Machine-learning estimates for known or invented materials (not simulated directly):

We ran ML-DFT (r2SCAN) on MgSr₃B₈O₁₆ [Pba2] and found that its total (electronic + ionic) dielectric constant is 7.

We ran ML-DFT (r2SCAN) on Rb2SiO3 [P21/m] and found that its total (electronic + ionic) dielectric constant is 7.

We ran ML-DFT (r2SCAN) on Mg₆Ca₅Ba₄Sb₅P₅ [Pbam] and found that its total (electronic + ionic) dielectric constant is 18.

When HfCs₄S₄ [I-42m] is calculated with ML-r2SCAN and r2SCAN+rVV10, the total (electronic + ionic) dielectric constant is 7.

We ran ML-DFT (r2SCAN) on KTmSe2 [R-3m] and found that its total (electronic + ionic) dielectric constant is 11.

When BiIn₃O₆ [P3m1] is calculated with ML-r2SCAN and r2SCAN+rVV10, the total (electronic + ionic) dielectric constant is 23.

When La₂GeSe₄ [R-3m] is calculated with ML-r2SCANh, the total (electronic + ionic) dielectric constant is 49.

We ran ML-r2SCAN+U and HSE06 on MoCr₅OF₁₈ [C2] and found that its total (electronic + ionic) dielectric constant is 5.9.

We ran ML-r2SCAN and HSE06 on Zn₂O₄S [P2₁/c] and found that its total (electronic + ionic) dielectric constant is 8.

We ran ML-r2SCAN+U and HSE06 on CuTlF₃ [Cmmm] and found that its total (electronic + ionic) dielectric constant is 16.

When VAg₃Se₂S₂ [Cmm2] is calculated with ML-r2SCAN and r2SCAN+rVV10, the total (electronic + ionic) dielectric constant is 6.2.

When MoSrGeO₅ [P1] is calculated with ML-r2SCAN+U and PBEsol+U, the total (electronic + ionic) dielectric constant is 18.

We ran ML-DFT (r2SCAN) on Gd7TmMo12O48 [Cm] and found that its total (electronic + ionic) dielectric constant is 8.

When CsCO₃ [P-1] is calculated with ML-hybrid DFT (HSE06), the total (electronic + ionic) dielectric constant is 5.7.

When MnInF5 [C2/c] is calculated with ML-r2SCAN+U, with HSE06's ε∞, the total (electronic + ionic) dielectric constant is 8.

When ZnHg₂TeS₂ [Cmc2₁] is calculated with ML-DFT (r2SCAN), the total (electronic + ionic) dielectric constant is 17.